According to ML-r²SCAN+U, averaged at 300 K, Li7Mg2TiMn21O45 [Ima2] has a ⟨m_h*⟩ of 7.7 m_e.